Estimated by a model fitted to DFT

compound; symmetry; system; theory; remark; result
HfZrO4; Pc; pair made of interstitial N and Sc at the Hf position, alloy in an ordered configuration; ML-predicted HSE06; -; binding energy Eb (Fermi level at the host's own trapped hole's level, energy cost of separating the pair) 0.17 eV
SiC; P6_3mc; C-vacancy-assisted migration of C-site Bi, 4H, q=+1; ML-estimated r²SCAN; -; migration barrier 6.48 eV
baddeleyite-type HfO2; -; pair made of interstitial N and Sn at the Hf position; surrogate HSE06; -; binding energy Eb (Fermi level in the middle of the gap, energy cost of separating the pair) 0.22 eV
alpha-quartz SiO2; -; pair made of Sn at the Si position and Ga at the Si position; estimated HSE06; -; binding energy Eb (neutral defects, energy cost of separating the pair) 0.15 eV
wurtzite ZnO; P63mc; Ti on Zn's site next to interstitial H; ML-estimated HSE06; -; binding energy Eb (neutral defects, energy cost of separating the pair) -0.34 eV
alpha-SnO; P4/nmm; pair made of N at the O position and Mg at the Sn position; ML-predicted HSE06; -; binding energy Eb (Fermi level at the valence band maximum, energy cost of separating the pair) 0.11 eV
CuAu-I ordered InGaAs2; P-4m2; pair made of an In vacancy and P at the As position, alloy in an ordered configuration; ML-predicted HSE06; shallow levels aren't counted; (0/+) thermodynamic transition level above the valence band edge 0.04 eV
wurtzite GaN; -; pair made of Mg at the Ga position and As at the Ga position; ML-estimated HSE06; shallow levels aren't counted; (-/+) thermodynamic transition level above the valence band edge 2.93 eV
C; Fd-3m; As on C's site next to Au on C's site; surrogate HSE06; -; binding energy Eb (As_C⁺ + Au_C²⁻ -> (As_C-Au_C)⁻, energy cost of separating the pair) 3.49 eV
h-BN; P63/mmc; As on B's site next to Y on B's site; estimated HSE06; -; binding energy Eb (neutral defects, energy cost of separating the pair) 0.46 eV
zinc-blende InP; F-43m; Y on In's site next to interstitial Cl; estimated HSE06; shallow levels aren't counted; (-/+) thermodynamic transition level above the valence band edge 0.85 eV
2H-AlN; -; pair made of a N vacancy and a N-on-Al antisite; ML-predicted HSE06; -; binding energy Eb (N_Al²⁻ + V_N⁺ -> (N_Al-V_N)⁻, energy cost of separating the pair) 4.03 eV
β-Si3N4; -; pair made of interstitial Mn and Al at the Si position; estimated HSE06; shallow levels aren't counted; (0/+) thermodynamic transition level above the valence band edge 2.44 eV
cubic Y2O3; -; pair made of Zn at the Y position and La at the Y position; estimated HSE06; -; binding energy Eb (La_Y⁰ + Zn_Y⁺ -> (La_Y-Zn_Y)⁺, energy cost of separating the pair) 0.43 eV
HfSiO4; I41/amd; Ge migration by the interstitial mechanism, zircon-type, charge +2; ML-predicted r²SCAN; -; migration barrier 0.82 eV
cubic Sc2O3; Ia-3; pair made of W at the Sc position and Si at the Sc position; ML-predicted HSE06; -; binding energy Eb (Si_Sc⁺ + W_Sc⁻ -> (Si_Sc-W_Sc)⁰, energy cost of separating the pair) 0.83 eV
Si; Fd-3m; Ti migration by the interstitial mechanism, diamond-cubic, charge -1; ML-predicted r²SCAN; -; migration barrier 1.79 eV
diamond-cubic Ge; Fd-3m; C on Ge's site next to interstitial N; surrogate HSE06; -; binding energy Eb (C_Ge⁰ + N_i⁺ -> (C_Ge-N_i)⁺, energy cost of separating the pair) 0.94 eV
2H-MoS2; -; pair made of a S vacancy and Sb at the Mo position; ML-predicted HSE06; shallow levels aren't counted; (2-/-) thermodynamic transition level above the valence band edge 1.21 eV
ZnSe; F-43m; Cr_i migration, zinc-blende, q=+3; ML-predicted r²SCAN; -; migration barrier 1.06 eV
BeO; P6_3mc; La_i migration, wurtzite, q=+3; ML-r²SCAN; -; migration barrier 2.59 eV
alpha-Al2O3; R-3c; pair made of Hf at the Al position and Ca at the Al position; ML-estimated HSE06; -; binding energy Eb (neutral defects, energy cost of separating the pair) 6.5 eV
zinc-blende GaSb; F-43m; Cu on Ga's site next to a vacancy of Sb; surrogate HSE06; -; binding energy Eb (neutral defects, energy cost of separating the pair) 1.31 eV
m-ZrO2; -; pair made of interstitial Cr and Hf at the Zr position; estimated HSE06; shallow levels aren't counted; (0/+) thermodynamic transition level above the valence band edge 3.91 eV